Ni30TiVO32 in P4/mmm / ML-HSE / estimated band gap 2.32 eV